Estimates from a network trained on simulations for known or invented materials (not calculations).

compound	space group	system	theory	remark	result
AgZnAsSe4	Pna21	Se vacancy, in the growth that favours it most	ML-r2SCAN with HSE06 band edges	further charges may be stable	formation energy with the Fermi level at midgap 1.25 eV
ordered In0.5Al0.5Sb	R3m, no. 160	Fe atom occupying an Al lattice site, Δμ at the growth limit of lowest defect ΔHf	ML-r2SCAN+rVV10 with HSE06 band edges	further charges may be stable	formation energy with the Fermi level at midgap 1.12 eV
Ba3SrZn2W2O12	R3m, no. 160	F atom occupying an O lattice site, Δμ at the growth limit of lowest defect ΔHf	ML-r2SCAN with HSE06 band edges	further charges may be stable	formation energy with the Fermi level at midgap -0.29 eV
Mg8Al10O5(BO3)12	P-1, no. 2	native O interstitial, Δμ at the growth limit of lowest defect ΔHf	ML-r2SCAN with HSE06 band edges	further charges may be stable	formation energy with the Fermi level at midgap 2.32 eV
AlP	F-43m, no. 216	H in an interstitial position	an ML model of the study of a defect (r2SCAN, against HSE06's band edges)	further charges may be stable	defect formation energy for a midgap Fermi level, minimized over the allowed atomic chemical potentials 1.94 eV
Pb4Bi2S7	R-3m	Pb vacancy, in the growth that favours it most	ML-r2SCAN with HSE06 band edges	further charges may be stable	formation energy with the Fermi level at midgap 0.21 eV
SrBi6O4(PO4)4	P-1, no. 2	Li atom occupying a Sr lattice site, Δμ at the growth limit of lowest defect ΔHf	ML-r2SCAN with HSE06 band edges	further charges may be stable	formation energy with the Fermi level at midgap -0.18 eV
In3AsP2	Cc, no. 9	Ge atom occupying a P lattice site, Δμ at the growth limit of lowest defect ΔHf	ML-r2SCAN+rVV10 with HSE06 band edges	further charges may be stable	formation energy with the Fermi level at midgap 0.68 eV
BaSi4O9	P-6c2, no. 188	Ag atom occupying a Si lattice site, Δμ at the growth limit of lowest defect ΔHf	ML-r2SCAN with HSE06 band edges	further charges may be stable	formation energy with the Fermi level at midgap 2.97 eV
ZnGeN2	Pmc21	N on Ge's site, in the growth that favours it most	ML-r2SCAN with HSE06 band edges	further charges may be stable	formation energy with the Fermi level at midgap 7.49 eV
ZnSnO3	R3c, no. 161	H in an interstitial position	an ML model of the study of a defect (r2SCAN, against HSE06's band edges)	further charges may be stable	defect formation energy for a midgap Fermi level, minimized over the allowed atomic chemical potentials -0.40 eV
ScGa2Sb3	Cc	Sb on Sc's site, in the growth that favours it most	ML-r2SCAN+rVV10 with HSE06 band edges	further charges may be stable	formation energy with the Fermi level at midgap 1.31 eV